Machine-learning estimates, not calculations

ML-estimated DFT-HSE06 predicts that an In_B-F_i pair in cubic boron monoarsenide (space group No. 216) has a binding energy (positive if they attract) (In_B(0) + F_i(-1) → In_B–F_i(-1)) of 0.33 eV.
surrogate DFT-HSE06 predicts that a Mn_Sn-Vac_Sn pair in alpha-tin(II) oxide (space group No. 129) has a binding energy (positive if they attract) (Mn_Sn(+1) + v_Sn(-2) → Mn_Sn–v_Sn(-1)) of 0.73 eV.
surrogate DFT-HSE06 predicts that a Te_Ge-Fe_i pair in germanium-I has a binding energy (positive if they attract) (Te_Ge(+2) + Fe_i(0) → Te_Ge–Fe_i(+2)) of 0.06 eV.
ML-predicted DFT-HSE06 predicts that a Se_O-Vac_O pair in ceria (ceric oxide) has a binding energy (positive if they attract) (Se_O(+6) + v_O(+2) → Se_O–v_O(+8)) of -0.94 eV.
ML-estimated DFT-HSE06 predicts that a Mg_Al-Mg_Al pair in alpha-aluminum(III) oxide (space group No. 167) has a binding energy (positive if they attract) (Mg_Al(-1) + Mg_Al(0) → Mg_Al–Mg_Al(-1)) of 0.25 eV.
estimated DFT-HSE06 predicts that a Hf_Cd-Sn_Cd pair in zinc blende cadmium(II) telluride has a binding energy (positive if they attract) (Hf_Cd(+2) + Sn_Cd(+2) → Hf_Cd–Sn_Cd(+4)) of -1.01 eV.
surrogate DFT-HSE06 gives F on Se's site next to Na on W's site in 2H-WSe2 (space group P63/mmc) a binding energy (positive if they attract) (Fermi level at the conduction band's bottom) of 2.27 eV.
estimated DFT-HSE06 gives a Sc_Ti-Be_i pair in rutile (titanium(IV) oxide) a binding energy (positive if they attract) (between neutral defects) of 3.2 eV.
ML-estimated DFT-HSE06 gives a Hf_Si-Zr_Si pair in beta-trisilicon tetranitride a binding energy (positive if they attract) (Hf_Si(0) + Zr_Si(0) + h⁺ → Hf_Si–Zr_Si(+1)) of 0.06 eV.
surrogate DFT-HSE06 predicts that Te on P's site next to Te on P's site in zinc-blende InP (space group F-43m) has a binding energy (positive if they attract) (between neutral defects) of -0.36 eV.
estimated DFT-HSE06 predicts that Be on Y's site next to Fe on Y's site in cubic Y2O3 (space group Ia-3) has a binding energy (positive if they attract) (Be_Y(0) + Fe_Y(0) → Be_Y–Fe_Y(0)) of 0.73 eV.
surrogate DFT-HSE06 predicts that Sb on La's site next to interstitial Mn in hexagonal La2O3 (space group P-3m1) has a binding energy (positive if they attract) (Fermi level at the conduction band's bottom) of 0.82 eV.